Compound	Symmetry	Case	Method	Remark	Result
cubic AgP	No. 216	-	ML-GGA-PBEsol	-	resistivity at 300 K 23.2 μΩ cm
H14C12S4N5	P-3m1	-	ML-HSE	-	estimated band gap 1.11 eV
tetragonal Ni6WMg	No. 123	-	ML-r²SCAN	-	shear modulus 106 GPa
a-Si-Al-O-N (cation ratio Si:Al = 54:46, N/(N+O) = 0.5)	-	-	ML-r²SCAN+rVV10	a learned potential made the glass	density 2.96 g/cm³
trigonal NiTeI6	No. 164	-	ML-r²SCAN+U	-	electron effective mass 1.55 m_e
β-Ga2O3/β-Al1.5In0.5O3 on β-Fe2O3(010)	-	-	an ML model of a dielectric-dependent hybrid + spin-orbit coupling	this method failed a lab check	hole barrier from the first layer into the second 0.22 eV
La (111) in contact with AlF3 (01−12)	-	-	ML-r²SCAN+rVV10 with HSE06 band edges	-	electron barrier 2.26 eV
BNi3Si8	Pm-3m	Si migration by the interstitial mechanism, path: the easiest	ML-r²SCAN on a learned potential's paths	-	migration barrier 0.79 eV
Ca0.5Ba0.5ZrO3/LaYO3 heterojunction, pseudomorphic on Ca0.5Pb0.5Hf0.25Sn0.75O3(001)	-	-	an ML model of a dielectric-dependent hybrid + spin-orbit coupling	this method failed a lab check	hole barrier from the first layer into the second -0.53 eV
monoclinic Ac2Mg5Si2MoN10	No. 11	-	ML-r²SCAN	-	estimated band gap 1.93 eV
Pm-3m FeRh(100) on P63/mmc MoS2(0001)	-	-	ML-r²SCAN+rVV10 with HSE06 band edges	this method failed a lab check	electron barrier 0.60 eV
tetragonal Pd9Ta2Te	No. 123	-	ML-r²SCAN	-	plasma frequency 2.66 eV
monoclinic Al2Ga2BeO7	No. 4	(101) face	ML-r²SCAN	-	surface energy 1.48 J/m2
Cd5Se4S	P3m1	-	ML-HSE	-	estimated band gap 1.54 eV
tetragonal MgGe4Te5	No. 79	(210) face	ML-RPBE	-	adsorption energy of CH3 by RPBE 1.17 eV
amorphous As8Si13Se79	-	-	an ML model of a learned potential	-	density 3.71 g/cm³
monoclinic Zr3Sc3Bi7O21	No. 8	-	ML-r²SCAN+U	-	hole mass 2.98 m_e
C in Al at 900 K	-	-	ML-r²SCAN	-	free energy of segregation to grain boundaries -0.45 eV
orthorhombic Ti2N2O	No. 71	(101) face, from the bulk band edges	ML-r²SCAN	-	ionization potential 5.76 eV
triclinic NaH2Se3	No. 1	-	ML-HSE	-	estimated band gap 2.02 eV
tetragonal NiCeB4	No. 123	-	ML-r²SCAN	-	bulk modulus 194 GPa
a-TaZrLaHfOx (Ta:Zr:La:Hf = 46:25:17:12)	-	-	ML-r²SCAN	a learned potential made the glass	static dielectric constant 21.0
orthorhombic LaYO3 (100)/rhombohedral RhF3 (10-14) heterostructure	-	-	ML-r²SCAN+rVV10 with HSE06 band edges	-	valence offset (film less substrate) -0.02 eV
hexagonal Mo3IrS2Se6	No. 187	-	ML-r²SCAN+rVV10	-	shear modulus 34.4 GPa